Approximate values from a learned model (not calculations)

[ML-r2SCAN meta-GGA] RbK5As2 (space group P3m1): mh = 4.6 m_0